{"formula": "Ag6Mg5La", "sg": "P2/m", "xc": "ML-r²SCAN", "volume-specific absorption cross-section σ_abs/V of a small sphere in H₂O (400–700 nm) [μm²/μm³]": 18.0}
{"formula": "HfRh2", "sg": "I4/mmm", "xc": "ML-r²SCAN", "volume-specific absorption cross-section σ_abs/V of a small sphere in H₂O (400–700 nm) [μm²/μm³]": 11.7}
{"formula": "Ni3Sr2BaGe3", "sg": "I-42d", "xc": "ML-r²SCAN", "volume-specific absorption cross-section σ_abs/V of a small sphere in H₂O (400–700 nm) [μm²/μm³]": 25.1}
{"formula": "Au18Zn12Mg8Y", "sg": "P2/m", "xc": "ML-r²SCAN", "volume-specific absorption cross-section σ_abs/V of a small sphere in H₂O (400–700 nm) [μm²/μm³]": 14.3}
{"formula": "Ca4SiPTe2", "sg": "P2/m", "xc": "ML-r²SCAN", "volume-specific absorption cross-section σ_abs/V of a small sphere in H₂O (400–700 nm) [μm²/μm³]": 11.7}
{"formula": "LaTi2Gd", "sg": "Fm-3m", "xc": "ML-r²SCAN", "volume-specific absorption cross-section σ_abs/V of a small sphere in H₂O (400–700 nm) [μm²/μm³]": 15.8}
{"formula": "Ti3BN", "sg": "C2/m", "xc": "ML-r²SCAN", "volume-specific absorption cross-section σ_abs/V of a small sphere in H₂O (400–700 nm) [μm²/μm³]": 14.5}
{"formula": "CuAg4", "sg": "Fdd2", "xc": "ML-r²SCAN", "volume-specific absorption cross-section σ_abs/V of a small sphere in H₂O (400–700 nm) [μm²/μm³]": 40.0}